Rough figures, taken from calculations and perturbed at random

Q: What does approximate HSE06 give for the nearest-neighbour pair of the Ti_Hf substitutional defect and Sr substituting for Hf in baddeleyite-type HfO2 (remark: the host may rearrange around Sr_Hf–Ti_Hf(+1); a lower state of Sr_Hf–Ti_Hf(+1) may be missing; the host may rearrange around Sr_Hf–Ti_Hf(0))?
A: The thermodynamic +1/0 level above the valence band is 0.68 eV.

Task: estimate the approximate HSE result for a pair made of vanadium substituting for Si and interstitial C in 4H-SiC in P63mc, hexagonal.
Answer: E_bind (vanadium_{Si}[0] + C_{i}[+] → (vanadium_{Si}-C_{i})[+], positive if bound) 2.48 eV

Task: estimate the approximate HSE06 result for the B vacancy in the first coordination shell of the H_i defect in h-BN.
Answer: ε(-1/-2) above the valence band maximum 3.71 eV